A fitted model's guesses for known or invented materials

Ir3Si2Sr [P6/mmm] / ML-r2SCAN meta-GGA / resistivity–mean free path product along the worst axis 33.2 ×10⁻¹⁶ Ω m²
Ag3Al2La3 [Cmcm] / ML-r2SCAN meta-GGA / resistivity–mean free path product along the worst axis 32.1 ×10⁻¹⁶ Ω m²
Gd2Fe5AlSi2 [P4/mbm] / ML-r2SCAN meta-GGA / resistivity–mean free path product along the worst axis 30.7 ×10⁻¹⁶ Ω m²
Tb4Pb3Co2 [P2/m] / ML-r2SCAN meta-GGA / resistivity–mean free path product along the worst axis 62 ×10⁻¹⁶ Ω m²
Ag3C4Nb26Pd6Zn [C222] / ML-r2SCAN meta-GGA / resistivity–mean free path product along the worst axis 29.8 ×10⁻¹⁶ Ω m²
Al5Ru [C2/m] / ML-r2SCAN meta-GGA / resistivity–mean free path product along the worst axis 19.4 ×10⁻¹⁶ Ω m²
La4Ga3Ni2Ag7 [Pmm2] / ML-r2SCAN meta-GGA / resistivity–mean free path product along the worst axis 33.3 ×10⁻¹⁶ Ω m²
Y4Ta3Ti9Ni8 [Pm] / ML-r2SCAN meta-GGA / resistivity–mean free path product along the worst axis 54 ×10⁻¹⁶ Ω m²